Neural-network predictions for known or invented materials (not first-principles results):

interface of GaAsSb (Sb fraction 0.75) with In₀.₆₂₅Al₀.₁₂₅Ga₀.₂₅As₀.₀₆₂₅P₀.₉₃₇₅ grown on GaP(110) by ML-HSE06 with spin–orbit coupling (remark: this method failed a lab check) -> CBO (In₀.₆₂₅Al₀.₁₂₅Ga₀.₂₅As₀.₀₆₂₅P₀.₉₃₇₅ − GaAs₀.₂₅Sb₀.₇₅) 0.21 eV